Compound	Space group	Case	Theory	Remark	Result
triclinic Gd8H10Cu2I3NO2	P-1, No. 2	-	ML-r²SCAN+rVV10	-	ΔE(VB1–VB2) 0.091 eV
AuHg2S4	Imm2	-	ML-DFT (r2SCAN)	-	interband part of Im ε(ω) at a photon energy of 0.5 eV 5.5
rhombohedral Bi2Se2S	R3m, No. 160	point defect Ni_Bi, under the most favorable growth conditions for the defect	ML-r²SCAN+rVV10 with HSE06 band edges	further charges may be stable	ΔEf(q = +2) with the Fermi energy at the VBM 0.98 eV
tetragonal Pd3BaAs	P4/nmm, No. 129	-	ML-DFT (r2SCAN)	-	Pugh ratio (K/G) 2.87
CuRb2SiCl8	C2/c	-	ML-r²SCAN+rVV10 shifted to the HSE06 gap	-	predicted absorption threshold measured from the band-gap energy 0.072 eV
tetragonal Sn2ZnNiV	P4/nmm, No. 129	-	ML-DFT (r2SCAN)	-	minimum unscreened plasma energy over polarizations 1.92 eV
ScTi2In	Cmcm	-	ML-DFT (r2SCAN)	-	mass per unit volume 5.26 g/cm^3
hexagonal Al3RhLa2	P63/mmc, No. 194	-	ML-DFT (r2SCAN)	-	characteristic Debye temperature Θ 318 K
monoclinic PtP2Se6	C2, No. 5	-	ML-r²SCAN+rVV10 and r²SCAN	-	hole–LO-phonon Fröhlich coupling αh 0.180
Sr7Mg7ZnPd5	R-3	-	ML-DFT (r2SCAN)	-	bulk modulus under hydrostatic loading 35 GPa
Sm3NS3	Pnma	at 300 K	ML-DFT (r2SCAN)	-	lattice thermal conductivity along [001] 1.77 W/mK
TiB2(10-12) (P6/mmm) covered by Ta(110) (Im-3m)	-	-	ML-r²SCAN+rVV10	-	closest atomic contact across the interface 2.25 Å